Estimated by a model fitted to DFT

We ran surrogate r2SCAN+rVV10 on cubic LuS(100) with a tetragonal W2B(101) overlayer and found that its work per unit area to separate the interface into two free surfaces is 3.07 J m⁻².

When I-42m V3S(110) on I4/mmm Ba2PbO4(001) is calculated with surrogate r2SCAN+rVV10 (remark: this method failed a lab check: work of separation), the work per unit area to separate the interface into two free surfaces is 2.82 J m⁻².

We ran surrogate r2SCAN+rVV10 on zircon-type YVO4(100) with a hexagonal InN(0001)B overlayer and found that its work per unit area to separate the interface into two free surfaces is 1.41 J m⁻².

When zinc-blende BN(111)A with a 413 MAX phase AlTi4N3(0001) overlayer is calculated with surrogate r2SCAN+rVV10 (remark: this method failed a lab check: work of separation), the work per unit area to separate the interface into two free surfaces is 4.71 J m⁻².

We ran surrogate r2SCAN+rVV10 on monoclinic CuAl(10-1) with a cubic Ca(111) overlayer and found that its work per unit area to separate the interface into two free surfaces is 2.08 J m⁻².

We ran surrogate r2SCAN+rVV10 on cubic ZnS(110) with a pyrochlore-type La2Zr2O7(110) overlayer and found that its work per unit area to separate the interface into two free surfaces is 0.78 J m⁻².

When Na(110) deposited on ZnO(11−20) is calculated with surrogate r2SCAN+rVV10 (remark: this method failed a lab check: a work of adhesion's change between two substrates), the reversible work per unit area to separate the interface into two free surfaces is 0.89 J m⁻².

When Fm-3m HoAs(100) on Pm-3m HoRh(111) is calculated with surrogate r2SCAN+rVV10, the work per unit area to separate the interface into two free surfaces is 2.08 J m⁻².

We ran surrogate r2SCAN+rVV10 on Pm-3m PdCu3(100) on Fm-3m Pt(100) and found that its work per unit area to separate the interface into two free surfaces is 4.21 J m⁻².

We ran surrogate r2SCAN+rVV10 on Pt(111) on BeAl2O4(101) (olivine structure) (remark: this method failed a lab check: a work of adhesion's change between two substrates) and found that its reversible work per unit area to separate the interface into two free surfaces is 1.43 J m⁻².

When tetragonal Hf2Ge(211) with a hexagonal Nb4AlC3(0001) overlayer is calculated with surrogate r2SCAN+rVV10, the work per unit area to separate the interface into two free surfaces is 4.18 J m⁻².

We ran surrogate r2SCAN+rVV10 on tetragonal MoB(001) with a monoclinic NbAs2(001) overlayer and found that its work per unit area to separate the interface into two free surfaces is 3.4 J m⁻².

When orthorhombic LaInO3(110) with a cubic Ir(111) overlayer is calculated with surrogate r2SCAN+rVV10 (remark: this method failed a lab check: work of separation), the work per unit area to separate the interface into two free surfaces is 1.59 J m⁻².

When hexagonal Nb3Se4(11-20) with a hexagonal Nb3S4(11-20) overlayer is calculated with surrogate r2SCAN+rVV10, the work per unit area to separate the interface into two free surfaces is 2.15 J m⁻².

We ran surrogate r2SCAN+rVV10 on I4/mmm Sr2TiO4(001) on I41/amd ThCl4(001) and found that its work per unit area to separate the interface into two free surfaces is 0.89 J m⁻².

When hexagonal NbSi2(10-10) with a tetragonal Ni2B(101) overlayer is calculated with surrogate r2SCAN+rVV10, the work per unit area to separate the interface into two free surfaces is 4.7 J m⁻².